All values below are estimates from a machine-learned model of what the named method would give, not calculations or measurements. Some random noise has been added.

Surrogate DFT-r2SCAN predicts the segregation energy (energy change on moving the dopant from inside the semiconductor to its most stable interface site) for the zinc interstitial at the boundary between Si(100) and a film of a-In₀.₈Nb₀.₂O₁.₇ (remark: an idealized interface; a learned potential made the glass) to be -2.3 eV.
Surrogate DFT-HSE06 binding energy (positive if they attract) (between neutral defects) for Ti on Sn's site next to interstitial Pt in alpha-SnO (P4/nmm): 1.7 eV.
For reference, the surrogate DFT-r2SCAN film-substrate work of separation (including relaxation, with the impurity remaining on the surface where it is more stable) for an interface holding 6.3 atoms of aluminum per square nanometre between Au(001) and FeB-type TiSi(110) (remark: not checked against measurements) is about 1.78 J/m2.
Question: For Au(111) bonded to O-terminated delafossite-type PtCoO₂(0001) with 0.57 ML of sulfur in between (remark: this method has passed no lab check, and failed one on pairs that react), what is the relaxed work of adhesion in surrogate r2SCAN+rVV10? Answer: 1.4 J/m2.
Based on surrogate DFT-r2SCAN, the interface segregation energy for an interstitial ruthenium atom at an interface site in the Pt₃Si/Ge(111) stack (remark: an idealized interface) is estimated at -2.87 eV.
The predicted pairing energy (neutral defects, > 0 is attractive) for the V_Ti–C_i pair in antiferrodistortive SrTiO3, using surrogate DFT-HSE06, is 7.5 eV.
The value we adopt for the surrogate DFT-r2SCAN relaxed separation work of Rh(111) on CuAl2-type Ni₂B(101) with 7.1 hydrogen atoms per square nanometre trapped beneath the film (remark: not checked against measurements) is 3.0 J/m2.
The binding energy (positive if they attract) (between neutral defects) obtained with surrogate DFT-HSE06 for a Cr–Sr defect pair (Cr_Si–Sr_Ge) in zinc-blende Si0.5Ge0.5 (F-43m, no. 216, ordered arrangement of the alloy atoms) is about 2.3 eV.
At the surrogate r2SCAN+rVV10 level, the work of separation (relaxed, with the impurity staying on whichever surface gives the lower energy) for Ga(010) on orthorhombic perovskite-type CaTiO₃(001) with a sheet density of 8.9e14 oxygen atoms per cm² trapped beneath the film (remark: this method failed a lab check: a work of adhesion's change between two substrates) is 1.40 J/m2.
